{"compound": "6H-SiC(0001)/MgY interface", "method": "ML-r2SCAN with HSE06 band edges", "remark": "this method failed a lab check", "barrier height Φ_Bn [eV]": 0.88}
{"compound": "TiCSi", "space_group": "Pnma", "system": "(100) surface", "method": "ML-r2SCAN", "electron work function [eV]": 4.52}
{"compound": "KCl(100) on top of GdTaO4(001)", "method": "ML-r2SCAN+rVV10 with HSE06 band edges", "remark": "4f levels left out", "valence-band offset (KCl minus GdTaO4) [eV]": -0.03}
{"compound": "monolayer antimonene on Mo(111)", "method": "ML-r2SCAN+rVV10 with HSE06 band edges", "remark": "this method failed a lab check", "barrier height Φ_Bn [eV]": 1.03}
{"compound": "Ba4Te3Pd4S", "space_group": "P2, No. 3", "method": "ML-r2SCAN", "K_0 [GPa]": 49.1}
{"compound": "Bi6SnVHf10Te4", "space_group": "P4mm, No. 99", "method": "ML-r2SCAN+D4", "shear elastic modulus [GPa]": 29.6}
{"compound": "Mg11Mn8Fe2Ge8VO40", "space_group": "R-3m", "method": "ML-r2SCAN+U", "K_0 [GPa]": 175}
{"compound": "Rh-doped Ti at 700 K", "method": "ML-r2SCAN", "ΔG_seg at grain boundaries [eV]": -0.51}
{"compound": "H33C38N3O5", "space_group": "C2/c", "method": "ML-r2SCAN+rVV10", "m_e* [mₑ]": 10.2}
{"compound": "intermetallic Ca3LaPt2", "space_group": "Pmc21, No. 26", "system": "La interstitial migration, path: the easiest", "method": "ML-r2SCAN on a learned potential's paths", "migration energy ΔE_m [eV]": 0.43}
{"compound": "melt-quenched amorphous Si0.56Sr0.37La0.07O1.59", "method": "ML-r2SCAN", "remark": "a learned potential made the glass", "estimated electronic band gap taking tail states into account [eV]": 4.37}
{"compound": "crystalline Ti3AlN4/a-Al2O3 stack", "method": "ML-r2SCAN", "remark": "a learned potential made the glass", "rigid work of separation [J m-2]": 1.45}
{"compound": "Ga2Si2O7", "space_group": "P21/c, No. 14", "system": "Mg_Ga", "method": "ML-HSE06", "remark": "further charges may be stable", "(0/-1) level relative to the valence band maximum [eV]": 1.09}
{"compound": "potassium palladium platinum oxide K2PdPtO4", "space_group": "Amm2, No. 38", "method": "ML-HSE06", "estimated band-gap energy [eV]": 2.37}
{"compound": "δ-Mn2GeO4", "method": "ML-r2SCAN+U+rVV10", "ΔE_f [eV/atom]": -2.00}
{"compound": "amorphous As30Si70", "method": "ML-HSE06", "remark": "a learned potential made the glass", "estimated band gap excluding tail states [eV]": 2.01}
{"compound": "melt-quenched amorphous Ge0.42Zr0.23Ca0.2B0.15O1.73", "method": "ML-r2SCAN+rVV10", "remark": "a learned potential made the glass", "tensile modulus [GPa]": 77}
{"compound": "melt-quenched amorphous Ge0.06As0.56Se0.06S0.32", "method": "an ML model of a learned potential", "density [g/cm³]": 3.66}
{"compound": "Sr2MnGeO6", "space_group": "P21/c", "system": "at 300 K", "method": "ML-r2SCAN+U", "lattice thermal conductivity without isotope scattering [W/m-K]": 4.4}
{"compound": "CdTe(110) on top of BaO2(001)", "method": "ML-r2SCAN+rVV10 with HSE06 band edges", "valence-band offset (CdTe minus BaO2) [eV]": 0.56}
{"compound": "scandium selenide Sc17Se24", "space_group": "P1, No. 1", "system": "(100) surface plane", "method": "ML-r2SCAN", "F adsorption energy (r2SCAN) [eV]": -2.28}
{"compound": "GaP0.75Sb0.25–Si0.59375Ge0.40625 heterointerface on a (001) GaAs substrate", "method": "ML-HSE06+SOC", "remark": "this method failed a lab check", "valence-band offset (GaP0.75Sb0.25 minus Si0.59375Ge0.40625) [eV]": -0.06}
{"compound": "nickel scandium oxide Ni6ScO8", "space_group": "Fm-3m, No. 225", "method": "ML-r2SCAN+rVV10", "estimated band-gap energy [eV]": 0.00}
{"compound": "1L ZrS3 supported on VS2", "method": "ML-r2SCAN+rVV10 with HSE06 band edges", "remark": "this method failed a lab check", "barrier height Φ_Bn [eV]": 0.95}
{"compound": "Cu", "system": "dilute Pt dopant", "method": "ML-r2SCAN", "solution energy referenced to the solute's elemental chemical potential [eV]": -0.59}
{"compound": "NbTl/a-HfO2 stack", "method": "ML-r2SCAN", "remark": "a learned potential made the glass", "rigid work of separation [J m-2]": 0.53}
{"compound": "intermetallic Cu4Ni3(10-10) surface", "space_group": "P63/m, No. 176", "method": "ML-r2SCAN+rVV10", "electron work function [eV]": 4.79}
{"compound": "melt-quenched amorphous aluminum hafnium oxynitride (Hf/(Al+Hf) = 0.31, N/(N+O) = 0.22)", "method": "ML-r2SCAN with HSE06's shift", "remark": "a learned potential made the glass; this method failed a lab check", "estimated E_g (Tauc) [eV]": 4.47}
{"compound": "ZrO7N2", "space_group": "P21/c, No. 14", "system": "V_Zr^{×}, Zr-rich", "method": "ML-r2SCAN", "formation energy [eV]": 15.29}
{"compound": "amorphous Si87Al13 oxynitride with 51% N", "method": "ML-r2SCAN+rVV10", "remark": "a learned potential made the glass", "density [g/cm³]": 2.81}
{"compound": "amorphous Zn75N15Y10 oxide", "method": "ML-r2SCAN+rVV10", "remark": "a learned potential made the glass", "energy of formation [eV/atom]": -1.86}
{"compound": "Cs12Mg6Sn", "space_group": "Im-3", "method": "ML-r2SCAN", "K_0 [GPa]": 8.0}